Calculated results with some random noise added

Q: What does approximate HSE give for the complex formed by iron at the gallium position and lithium at the gallium position in alpha-GaN?
A: The (-/2-) thermodynamic transition level above the valence band edge is 1.16 eV.